Machine-learning estimates for possibly hypothetical materials (not calculations)

We ran ML-HSE06 on CdHg₄Se₅ [P3m1] and found that its estimated band gap is 0.0 eV.

When CrF₆Mo [Fm3̄m] is calculated with ML-HSE06, the estimated band gap is 3.1 eV.

When C₁₈H₁₂Br₂ [P2₁/c] is calculated with ML-HSE06, the estimated band gap is 3.2 eV.

We ran ML-HSE06 on CsNbO₆Te [Ima2] and found that its estimated band gap is 4.1 eV.

We ran ML-HSE06 on AgBi₂S₅SrTl [R3m] and found that its estimated band gap is 1.1 eV.

When Al₃CuLi₄O₈ [R3̄m] is calculated with ML-DD-r²SCANH with spin-orbit coupling, the estimated band gap is 3.8 eV.

We ran ML-HSE06 on FeMgSe₄Y [Imma] and found that its estimated band gap is 1.2 eV.

We ran ML-HSE06 on C₁₅H₈BrCl₂FO [Pc] and found that its estimated band gap is 3.4 eV.

We ran ML-HSE06 on Ag₂Cu₂NiNp₃RbS₉ [P1̄] and found that its estimated band gap is 1.3 eV.

We ran ML-HSE06 on AcO₆SbSn [P4/mbm] and found that its estimated band gap is 4.2 eV.

We ran ML-HSE06 with spin-orbit coupling on Bi₄Ca₃O₁₂ [Im3̄m] and found that its estimated band gap is 0.0 eV.

We ran ML-HSE06 on As₂Ba₃Ca₃N₃P₃ [P1̄] and found that its estimated band gap is 1.0 eV.

We ran ML-HSE06 on C₁₈H₁₄BrF₃O₂ [P2₁] and found that its estimated band gap is 4.2 eV.

When CaSi7N10 [Pc] is calculated with ML-HSE06, the estimated band gap is 5.2 eV.

When SeNi2Bi2 [P21/m] is calculated with ML-HSE06, the estimated band gap is 0.0 eV.

We ran ML-HSE06 on BiLi₂O₆Pu [R3̄] and found that its estimated band gap is 2.1 eV.